Surrogate-model predictions

Within ML-predicted r²SCAN+rVV10, I4/mmm TaNi2(112) on F-43m BP(110) (remark: this method failed a lab check: work of separation) is found to have a work of interfacial separation of 3.45 J/m^2.
hexagonal TaSi2(0001) on B2 ErMg(110) was studied in ML-predicted r²SCAN+rVV10, where its work of interfacial separation equals 3.01 J/m^2.
Within ML-predicted r²SCAN+rVV10, MoSi2-type TaNi2(001) on tetragonal Ti5Si4(101) is found to have a work of interfacial separation of 4.33 J/m^2.
Within ML-predicted r²SCAN+rVV10, bcc K(110) on tetragonal ScVO4(101) (remark: this method failed a lab check: work of separation) is found to have a work of interfacial separation of 1.11 J/m^2.
tetragonal AlInP2(100) [zincblende (110)] on tetragonal LaCuOS(102) was studied in ML-predicted r²SCAN+rVV10, where its work of interfacial separation equals 1.1 J/m^2.
enargite-type Cu3PSe4(010) on trigonal SnS2(0001) was studied in ML-predicted r²SCAN+rVV10, where its work of interfacial separation equals 0.32 J/m^2.
Within ML-predicted r²SCAN+rVV10, tetragonal Ir3Si(110) on orthorhombic BiF3(101) (remark: this method failed a lab check: work of separation) is found to have a work of interfacial separation of 1.16 J/m^2.
cubic V3Ge(111) on hexagonal CuS(0001) was studied in ML-predicted r²SCAN+rVV10, where its work of interfacial separation equals 4.47 J/m^2.
bcc V(110) on hexagonal NbSi2(0001) was studied in ML-predicted r²SCAN+rVV10, where its work of interfacial separation equals 5.35 J/m^2.
Within ML-predicted r²SCAN+rVV10, Pnnm FeAs2(010) on Immm CsS(010) is found to have a work of interfacial separation of 0.5 J/m^2.
tetragonal FePt(001) on trigonal Ag2BaS2(0001) was studied in ML-predicted r²SCAN+rVV10 (remark: this method failed a lab check: work of separation), where its work of interfacial separation equals 1.8 J/m^2.
Within ML-predicted r²SCAN+rVV10, hcp Os(0001) on cubic ScB12(110) is found to have a work of interfacial separation of 4.86 J/m^2.
Within ML-predicted r²SCAN+rVV10, face-centered cubic Ag(100) on cubic ZrRu(110) is found to have a work of interfacial separation of 2.79 J/m^2.
Within ML-predicted r²SCAN+rVV10, hexagonal Ta2AlC(0001) on CsCl-type NdCd(111) is found to have a work of interfacial separation of 3.28 J/m^2.
I4/mmm Ba2ZrO4(001) on I-42d AgGaS2(101) was studied in ML-predicted r²SCAN+rVV10, where its work of interfacial separation equals 0.86 J/m^2.
Within ML-predicted r²SCAN+rVV10, face-centered cubic Ag(110) on hexagonal Cd(10-10) is found to have a work of interfacial separation of 1.92 J/m^2.
Within ML-predicted r²SCAN+rVV10, tetragonal AuI(001) on TiO2(100) (P42/mnm) is found to have a work of interfacial separation of 0.24 J/m^2.
cubic Laves phase NdPt2(110) on hexagonal GaN(11-20) was studied in ML-predicted r²SCAN+rVV10 (remark: this method failed a lab check: work of separation), where its work of interfacial separation equals 2.29 J/m^2.
Within ML-predicted r²SCAN+rVV10, cubic YH2(110) on orthorhombic NbB(001) is found to have a work of interfacial separation of 2.19 J/m^2.
cubic ScAl3(110) on cubic ZnAl2O4(110) was studied in ML-predicted r²SCAN+rVV10 (remark: this method failed a lab check: work of separation), where its work of interfacial separation equals 2.04 J/m^2.
tetragonal TiH2(101) on hexagonal Zr5Ge3(10-10) was studied in ML-predicted r²SCAN+rVV10, where its work of interfacial separation equals 2.69 J/m^2.
α-Pt2Si(112) on MoSi2-type OsAl2(001) was studied in ML-predicted r²SCAN+rVV10 (remark: this method failed a lab check: work of separation), where its work of interfacial separation equals 3.09 J/m^2.
Within ML-predicted r²SCAN+rVV10, P63/mmc Zn(10-10) on I41/amd CaCrO4(100) (remark: this method failed a lab check: work of separation) is found to have a work of interfacial separation of 0.55 J/m^2.
cubic La(110) on cubic LuNiSb(110) was studied in ML-predicted r²SCAN+rVV10 (remark: this method failed a lab check: work of separation), where its work of interfacial separation equals 2.13 J/m^2.
Within ML-predicted r²SCAN+rVV10, Cmcm CaSO4(001) on P42/nmc HfO2(101) is found to have a work of interfacial separation of 0.9 J/m^2.
Within ML-predicted r²SCAN+rVV10, 413 MAX phase AlTi4N3(0001) on hexagonal ZrB2(10-11) is found to have a work of interfacial separation of 4.14 J/m^2.
Within ML-predicted r²SCAN+rVV10, bcc Nb(110) on rhombohedral Cs2O(10-14) (remark: this method failed a lab check: work of separation) is found to have a work of interfacial separation of 1.42 J/m^2.
Within ML-predicted r²SCAN+rVV10, orthorhombic AuSn4(010) on L12 HfIr3(111) is found to have a work of interfacial separation of 2.78 J/m^2.
Within ML-predicted r²SCAN+rVV10, L12 CuAu3(110) on orthorhombic FeP2(001) (remark: this method failed a lab check: work of separation) is found to have a work of interfacial separation of 2.36 J/m^2.
CsCl-type TmTl(110) on cubic Laves phase ZrW2(111) was studied in ML-predicted r²SCAN+rVV10, where its work of interfacial separation equals 3.37 J/m^2.
P63/mmc Tc(10-10) on Im-3m Ta(100) was studied in ML-predicted r²SCAN+rVV10, where its work of interfacial separation equals 5.27 J/m^2.
cubic ZrRu(111) on orthorhombic AlInN2(100) [wurtzite (11-20)] was studied in ML-predicted r²SCAN+rVV10 (remark: this method failed a lab check: work of separation), where its work of interfacial separation equals 3.47 J/m^2.